P2 Se5 (Fdd2) / ML-r2SCAN and r2SCAN+rVV10 / static εr: 6.7
Pa1 Pb1 S6 U1 (P-31c) / ML-r²SCAN / static εr: 29.4
Bi1 La3 O6 (Ia-3) / ML-r2SCAN, with HSE06's ε∞ / static εr: 28.4
AgInSnSe4 (Imma) / ML-r²SCAN / static εr: 16.2
Li2In2Te4SeS2 (Pmc21) / ML-r2SCAN and r2SCAN+rVV10 / static εr: 22.0
In1 N1 O1 Zn1 (P3m1) / ML-r2SCANh / static εr: 11.7
Ca2 O6 S1 Sc1 (P21/c) / ML-r2SCAN+U and HSE06 / static εr: 19.4
Al3 Ge3 Na1 S8 Si3 (P-1) / ML-r2SCAN+rVV10 / static εr: 9.3
Pt1 S1 (P42/m) / ML-r²SCAN / static εr: 18.6
Ba1 O6 Sb1 Ta1 (P-1) / ML-r2SCANh / static εr: 12.5
half-Heusler HoPtSb / ML-r²SCAN / static εr: 19.4
Ba3SrO4 (Cmmm) / ML-r²SCAN / static εr: 52.5